Surrogate-model predictions for real and hypothetical materials (not simulated directly).

N1 Sc1(210) surface (space group Fm-3m) by an ML model of the study of adsorption in HSE06 (starting from r2SCAN's structures) => H adsorption energy (HSE06) -0.45 eV
C4 La1 Ti3(201) surface (space group Cmmm) by ML-RPBE => ΔE_OOH* (RPBE) 2.45 eV
Ba2MgAu3Sn4 (space group P-4m2), (112) surface by ML-RPBE => E_ads(Cl) from RPBE -1.44 eV
InFeCo2 (space group R-3m), (11-23) surface by ML-r2SCAN => energy of hydrogen adsorption with the regularized-restored SCAN (r²SCAN) functional -0.60 eV
Hf4VC3S2 (space group P-3m1), (01-13) surface by ML-RPBE => E_ads(N) from RPBE -0.97 eV
Cu4Au7Ge (space group P4/mmm), (112) surface by ML-RPBE => E_ads(O) from RPBE 1.25 eV
Hf1 Ta1 W1(001) surface (space group P4/nmm) by ML-RPBE => ΔE_CO* (RPBE) -3.15 eV
Co1 Mo1 P2(10-14) surface (space group P63/mmc) by ML-RPBE => E_ads(O) from RPBE -0.25 eV